Estimates for ideal, clean interfaces

trigonal Sb2Te(0001)/orthorhombic GaO2H(100) by estimated r²SCAN+rVV10 (remark: this method failed a lab check: work of separation) -> work of separation 0.24 J/m²
bcc Ta(110)/cubic Cu3NbSe4(110) by estimated r²SCAN+rVV10 (remark: this method failed a lab check: work of separation) -> work of separation 1.92 J/m²
Chevrel-phase Mo3Te4(10-11)/cubic HoTl(110) by estimated r²SCAN+rVV10 -> work of separation 1.56 J/m²
CsCl-type PrHg(110)/perovskite CaSnO3(100) by estimated r²SCAN+rVV10 (remark: this method failed a lab check: work of separation) -> work of separation 2.27 J/m²
Fm-3m Al(100) on P63mc CuI(10-10) by estimated r²SCAN+rVV10 (remark: this method failed a lab check: work of separation) -> work of separation 0.8 J/m²
C15 PrMg2(111)/trigonal ZrTe2(0001) by estimated r²SCAN+rVV10 -> work of separation 1.48 J/m²
C15 NdPt2(111)/orthorhombic Mo2C(010) by estimated r²SCAN+rVV10 -> work of separation 3.88 J/m²
orthorhombic IrSi(101)/rhombohedral Ti5Al2C3(0001) by estimated r²SCAN+rVV10 -> work of separation 4.83 J/m²